compound & functional & remark & static dielectric constant \\
\hline
amorphous Zr$_{29.1}$Zn$_{4.7}$Mg$_{2.5}$O$_{59.8}$N$_{3.8}$ & ML-r2SCAN & a learned potential made the glass & 23 \\
amorphous Al-Si-B-O (cation ratio Al:Si:B = 73:22:5) & ML-r2SCAN & a learned potential made the glass & 7.2 \\
amorphous B-Si-La-O (cation ratio B:Si:La = 44:29:27) & ML-r2SCAN & a learned potential made the glass & 9 \\
amorphous Si-K-Na-B-O (cation ratio Si:K:Na:B = 65:22:8:5) & ML-r2SCAN & a learned potential made the glass & 5.3 \\